Output of a DFT surrogate for materials that may not exist:

We ran ML-HSEsol on Sr2ZnO2Cl2 (C2/m) and found that its static dielectric constant is 10.2. We ran ML-r2SCAN on amorphous In0.75Ge0.25Ox (remark: a learned potential made the glass) and found that its static dielectric constant is 14.4. When Ba16Zr7RuS32 (Cmc21) is calculated with ML-PBEsol, the bulk modulus is 49.0 GPa. When the V-terminated VB2 (0001)/AgMg (110) interface is calculated with ML-r²SCAN+rVV10 (remark: this method failed a lab check), the work of separation is 3.15 J/m². We ran ML-r2SCAN on Cs4FrK3F8 (R-3m) and found that its mean electron effective mass is 0.47 m_e. We ran ML-HSE06 on PbZnO3 (Pbam) and found that its static dielectric constant is 18.6. We ran ML-r2SCAN on PtSn2 on top of Si (001) and found that its interface energy is 0.64 J/m². When amorphous Y1O1.29N0.14 on GaN is calculated with ML-r²SCAN with hybrid band edges (remark: a learned potential made the glass; this method failed a lab check), the electron barrier is 1.22 eV. We ran ML-r²SCAN+rVV10 on cubic Li2Te (110) deposited on cubic OsSi (100), coincidence cell 2 (remark: this method failed a lab check) and found that its work of separation is 1.42 J/m². We ran ML-r²SCAN+rVV10 on a neutral Se vacancy defect in BaAl2Se4 (Cccm) (in the selenium-rich limit) and found that its formation energy is 3.73 eV. We ran ML-r²SCAN+rVV10 on TeSF2 (R-3) and found that its mean linear thermal expansion at 300 K is 29.0 ppm/K. We ran ML-r2SCAN on PdAg2Au2 (P-1) and found that its formation energy is -0.09 eV/atom. When Cu3HgCo2BiSiTe8 (P222) is calculated with ML-r2SCAN, the mean lattice thermal conductivity with one isotope of each element at 300 K by the Boltzmann equation in r2SCAN is 1.33 W/(m K). We ran ML-r²SCAN+rVV10 on Mg4Nb2O9 (P-3c1) and found that its hole mass is 3.3 m_e. We ran ML-r²SCAN+rVV10 with HSE06 band edges on cubic Ca (100) on a CdTe2 (110) (Pa-3) substrate (remark: this method failed a lab check) and found that its electron barrier is 0.04 eV. When amorphous In56Si24Hf20 oxide is calculated with ML-r²SCAN+rVV10 (remark: a learned potential made the glass), the density is 6.34 g/cm³.